Surrogate-model predictions

3C-SiC, Mo in interstitial configuration [+3]; ML-r2SCAN; migration barrier: 2.66 eV